Crystal & Symmetry & Theory & Abbe number \\
\hline
PdCsAsS4 & I4/mcm, #140 & ML-r2SCAN+rVV10 shifted to the HSE06 gap & 12 \\